Predictions of a model fitted to DFT for real and hypothetical materials

Task: estimate the ML-r2SCAN+rVV10 result for ZrCrCuS4 (Amm2) (remark: without LO-TO splitting).
Answer: top zone-centre optical mode 386 cm^-1

Task: estimate the ML-r2SCAN+rVV10 with HSE06 band edges result for a Mo(110) coating on MgCO3(10−14).
Answer: Schottky barrier Φn 2.3 eV

Task: estimate the ML-r²SCAN result for MgTi2O10V2 (Pna21).
Answer: effective mass of a hole (m*h) 5 m_e

Task: estimate the ML-r2SCAN+rVV10 result for non-crystalline InGeSbSe (atomic ratio In:Ge:Sb:Se = 26:29:12:33) (remark: a learned potential made the glass).
Answer: dens. 5.6 g/cm³

Task: estimate the ML-r²SCAN result for Tm2Si2O7 (thulium disilicate) (Fd-3m).
Answer: effective mass of a hole (m*h) 2.1 m_e

Q: What does ML-r2SCAN and PBEsol+U give for Cr4GaRhS8 (F-43m)?
A: The electronic part of the relative permittivity (εel) is 14.

Q: What does ML-r2SCAN with hybrid band edges give for a Nb0.9La0.1O2.4/Si stack (remark: a learned potential made the glass; this method failed a lab check)?
A: The conduction band offset Ec(Nb0.9La0.1O2.4) − Ec(Si) is 0.3 eV.

Task: estimate the ML-r²SCAN result for VFeKS3 (P21/m) (remark: without LO-TO splitting).
Answer: top zone-centre optical mode 381 cm^-1

Q: What does ML-r²SCAN give for ordered CuIn0.5Al0.5SeS (P1) (calculated at 300 K)?
A: The kL (no isotope scattering) is 5 W/m·K.

Task: estimate the ML-r2SCAN+rVV10 result for Y2SrSi2S8 (Cc) (calculated at 300 K).
Answer: kL (no isotope scattering) 0.6 W/m·K

Task: estimate the ML-r2SCAN+rVV10 result for Bi2SnLa5 (Pbam).
Answer: ΔEf -1.0 eV per atom

Task: estimate the ML-r²SCAN result for the (100) surface of Mg2NbN3 (Cmc21).
Answer: ionization potential (IP) 4.9 eV

Q: What does ML-HSE give for an O_i center in ScSr2AsO6 (Fm-3m) (remark: further charges may be stable)?
A: The (+/0) level relative to the valence band maximum is 0.7 eV.

Task: estimate the ML-HSE06 + SOC result for Al0.9375Ga0.0625P/GaAs0.25P0.75 on GaAs(110) (remark: this method failed a lab check).
Answer: conduction band offset Ec(GaAs0.25P0.75) − Ec(Al0.9375Ga0.0625P) 0.3 eV

Q: What does ML-GGA-PBEsol give for Hg3Ho (P63/mmc)?
A: The modulus of rigidity is 20 GPa.

Task: estimate the ML-r2SCAN+U result for Sr8MgMn4Sn6O28 (P1).
Answer: estimated energy band gap 0.6 eV